Estimates for ideal, clean interfaces

At the ML-r²SCAN+rVV10 level, Pd3Sn(111) (Pm-3m)/Zn2PN3(100) (Cmc21) (remark: this method failed a lab check: work of separation) shows a separation work of 1.43 J/m².